Estimates, from a fitted model

Columns: ML-estimated elastic constant c11 [GPa]; ML-estimated volume per atom [Å³]
In2.7Pd1.3, 128 21
TbSbTe3, 78 31
SmVSe4, 89 25
Mn2.8Yb0.1Ga, 156 14.0
BaNaF3, 101 15.6
TiGa2, 193 15.8
Nd2FeO4, 229 13.5
Mn0.51Te0.49, 65 26
BaSiO8N2, 95 12.2
Ti1.14Ni0.86, 240 14.2
Ho2Si2.95Ni0.9025Rh0.0475 (space group P6/mmm), 223 18.2
YIr2B2C, 332 12.4
Cs0.15Li0.85F, 77 11.6
CeRu4S12, 192 17.1
Ca10P6S25, 64 23
SrZr2O5, 247 13.6
Cs3Rb2Ni4F13, 82 16.8
Rb2PtBr6, 20.5 32
CaInAg2 (space group Fm-3m), 77 21
LuNbNi2B2, 337 12.2
SrMn2Rh3, 169 17.3
Ga1.92Tl0.08, 83 19.5
Na0.4K0.6BrO3, 49.3 16.4